Estimated by a model fitted to DFT

Within ML-estimated r²SCAN+rVV10, a film of cubic MgPd(110) on cubic InP(110) (remark: this method failed a lab check: work of separation) is found to have a work of separation of 1.43 J m-2.

Within ML-estimated r²SCAN+rVV10, a film of α-W(100) on cubic SiGe(110) (remark: this method failed a lab check: work of separation) is found to have a work of separation of 4.26 J m-2.